Estimated by a model fitted to DFT

ML-r2SCAN+rVV10 run on R-3m HgIn(11-20) on P63/mmc Sc2O2S(0001) (remark: this method failed a lab check: work of separation) finished: work of separation W_sep = 0.5 J/m²
ML-r2SCAN+rVV10 run on orthorhombic OsAs2 (010)/tetragonal TlInSe2 (100) stack finished: work of separation W_sep = 1 J/m²
ML-r2SCAN+rVV10 run on rhombohedral Bi (0001)/cubic Fe4N (111) stack finished: work of separation W_sep = 2 J/m²
ML-r2SCAN+rVV10 run on orthorhombic Na2S5 (011)/tetragonal BaMoO4 (101) stack finished: work of separation W_sep = 0.4 J/m²
ML-r2SCAN+rVV10 run on cubic V3Si (110)/cubic ZrN (100) stack finished: work of separation W_sep = 3.4 J/m²
ML-r2SCAN+rVV10 run on cubic ScAl3 (100)/cubic C (100) stack (remark: this method failed a lab check: work of separation) finished: work of separation W_sep = 4.8 J/m²
ML-r2SCAN+rVV10 run on rhombohedral Bi (0001)/tetragonal Cu2CdSnS4 (001) stack (remark: this method failed a lab check: work of separation) finished: work of separation W_sep = 0.4 J/m²
ML-r2SCAN+rVV10 run on hexagonal YCu5 (10-10)/tetragonal Co2B (101) stack finished: work of separation W_sep = 3.5 J/m²
ML-r2SCAN+rVV10 run on orthorhombic LaAsTe (001)/trigonal Se (10-10) stack finished: work of separation W_sep = 0.6 J/m²
ML-r2SCAN+rVV10 run on hexagonal LaCu2 (10-11)/tetragonal Zr3Te (110) stack finished: work of separation W_sep = 2.8 J/m²
ML-r2SCAN+rVV10 run on cuprite Cu2O (110)/tetragonal LaCuOSe (102) stack finished: work of separation W_sep = 1.5 J/m²
ML-r2SCAN+rVV10 run on bcc Na (110)/antiperovskite K3OI (100) stack (remark: this method failed a lab check: work of separation) finished: work of separation W_sep = 0.4 J/m²
ML-r2SCAN+rVV10 run on orthorhombic CrB (010)/cubic LaSb (100) stack finished: work of separation W_sep = 2.3 J/m²
ML-r2SCAN+rVV10 run on Pm-3m SrMg(110) on I4/mmm TiH2(101) finished: work of separation W_sep = 1.3 J/m²
ML-r2SCAN+rVV10 run on W(110) on LiAlO2(100) (γ-LiAlO2 structure) (remark: this method failed a lab check: a work of adhesion's change between two substrates) finished: work of separation W_sep = 1.2 J/m²
ML-r2SCAN+rVV10 run on cubic Mo3Ge (110)/AlB2-type YSi2 (10-10) stack finished: work of separation W_sep = 4.8 J/m²
ML-r2SCAN+rVV10 run on orthorhombic SrCaGe (001)/monoclinic YTaO4 (001) stack finished: work of separation W_sep = 1 J/m²
ML-r2SCAN+rVV10 run on orthorhombic CoB (001)/orthorhombic LiC (011) stack (remark: this method failed a lab check: work of separation) finished: work of separation W_sep = 1.8 J/m²
ML-r2SCAN+rVV10 run on Cu3Au (111) coating on La-terminated La2SiO5 (010) (remark: this method failed a lab check: a work of adhesion's change between two substrates) finished: work of separation W_sep = 0.9 J/m²
ML-r2SCAN+rVV10 run on tetragonal Co2B (101)/tetragonal HfSiS (001) stack finished: work of separation W_sep = 1.5 J/m²
ML-r2SCAN+rVV10 run on trigonal PtSe2 (0001)/antiperovskite Na3OCl (100) stack (remark: this method failed a lab check: work of separation) finished: work of separation W_sep = 0.5 J/m²
ML-r2SCAN+rVV10 run on hexagonal MoC (11-20)/hexagonal Pt2Ge (11-21) stack finished: work of separation W_sep = 3.6 J/m²
ML-r2SCAN+rVV10 run on orthorhombic Zn2SnO4 (100) [spinel (110)]/cubic HfPdSn (110) stack finished: work of separation W_sep = 2.6 J/m²
ML-r2SCAN+rVV10 run on orthorhombic Cr3C2 (001)/L10 NbIr (110) stack finished: work of separation W_sep = 5.7 J/m²
ML-r2SCAN+rVV10 run on CuZn(110) on Mg-ended MgB2(0001) (aluminium diboride structure) (remark: this method has passed no lab check, and failed one on pairs that react) finished: work of separation W_sep = 2.4 J/m²
ML-r2SCAN+rVV10 run on Pm-3m CuAu3(110) on Fm-3m LuN(100) (remark: this method failed a lab check: work of separation) finished: work of separation W_sep = 1.7 J/m²
ML-r2SCAN+rVV10 run on trigonal Ge2As2Te5 (0001)/rock-salt KI (100) stack finished: work of separation W_sep = 0.2 J/m²
ML-r2SCAN+rVV10 run on tetragonal NbAs (001)/rhombohedral RbSmO2 (10-11) stack (remark: this method failed a lab check: work of separation) finished: work of separation W_sep = 1.1 J/m²
ML-r2SCAN+rVV10 run on CsCl-type NdCd (100)/trigonal PtSe2 (0001) stack finished: work of separation W_sep = 2.4 J/m²
ML-r2SCAN+rVV10 run on cubic LaRu2 (111)/tetragonal BiOCl (001) stack (remark: this method failed a lab check: work of separation) finished: work of separation W_sep = 0.9 J/m²
ML-r2SCAN+rVV10 run on antifluorite Na2O (110)/orthorhombic Ag2GeO3 (001) stack finished: work of separation W_sep = 1.5 J/m²
ML-r2SCAN+rVV10 run on cubic YMg (110)/A15 Cr3Si (110) stack finished: work of separation W_sep = 3.2 J/m²